Calculated results with some random noise added

We ran approximate HSE06 on a vacant O site adjacent to a vacancy left by a missing Hf atom in m-HfO2 (remark: the host may rearrange around v_Hf–v_O(+1); the host may rearrange around v_Hf(-1)) and found that its binding energy (positive if they attract) (v_Hf(-1) + v_O(+2) → v_Hf–v_O(+1)) is 2.33 eV.
When the F_i-F_i pair in bixbyite In2O3 is calculated with approximate HSE06 (remark: F_i–F_i(+1) can rearrange into a lower defect; F_i–F_i can rearrange into a lower defect; F_i(+1) can rearrange into a lower defect; F_i can rearrange into a lower defect), the association energy for F_i(0) + F_i(+1) → F_i–F_i(+1) is -0.01 eV.
When substitutional Al on the Si sublattice next to As on the Si site in 4H-SiC is calculated with approximate HSE06, the binding energy (positive if they attract) (Al_Si(-1) + As_Si(+1) → Al_Si–As_Si(0)) is 0.39 eV.
When the Mg_Si-P_Si complex in α-quartz SiO2 (P3221) is calculated with approximate HSE06, the binding energy (attraction positive) for Mg_Si(-2) + P_Si(+1) → Mg_Si–P_Si(-1) is 2.55 eV.